Surrogate-model predictions

With ML-predicted r2SCAN+rVV10, we obtain for a CuInO$_{2}$ (01-12)/Mg$_{2}$Si (110) junction a work of separation (WoS) of 1.43 J m⁻².

With ML-predicted r2SCAN+rVV10, we obtain for I41md NbAs(103) on C2/c Ta2O5(110) (remark: this method failed a lab check: work of separation) a work of separation (WoS) of 0.76 J m⁻².

Calculations on a WS$_{2}$ (0001)/BaBiO$_{3}$ (001) junction with ML-predicted r2SCAN+rVV10 yield a work of separation (WoS) of 0.29 J m⁻².

Calculations on P-3m1 PtTe2(0001) on Fm-3m LaMg3(111) with ML-predicted r2SCAN+rVV10 yield a work of separation (WoS) of 1.53 J m⁻².

Calculations on a Nb$_{3}$Sn (100)/Zr$_{5}$Te$_{4}$ (110) junction with ML-predicted r2SCAN+rVV10 yield a work of separation (WoS) of 1.77 J m⁻².

Calculations on a BaMoO$_{3}$ (100)/SrO$_{2}$ (001) junction with ML-predicted r2SCAN+rVV10 (remark: this method failed a lab check: work of separation) yield a work of separation (WoS) of 1.08 J m⁻².

Calculations on P-3m1 TiSe2(0001) on P6/mmm YSi2(10-10) with ML-predicted r2SCAN+rVV10 yield a work of separation (WoS) of 0.45 J m⁻².

With ML-predicted r2SCAN+rVV10, we obtain for a HfSi (210)/YZn (100) junction a work of separation (WoS) of 2.51 J m⁻².

Calculations on a Cd (10-10)/RbYS$_{2}$ (11-20) junction with ML-predicted r2SCAN+rVV10 (remark: this method failed a lab check: work of separation) yield a work of separation (WoS) of 0.55 J m⁻².

Calculations on Fm-3m MnSe(100) on C2/m PaOBr3(10-1) with ML-predicted r2SCAN+rVV10 yield a work of separation (WoS) of 0.37 J m⁻².

Calculations on a HfRu (100)/ScAl$_{3}$ (100) junction with ML-predicted r2SCAN+rVV10 yield a work of separation (WoS) of 4.71 J m⁻².

With ML-predicted r2SCAN+rVV10, we obtain for an AgAlS$_{2}$ (101)/Li$_{2}$O (111) junction a work of separation (WoS) of 0.42 J m⁻².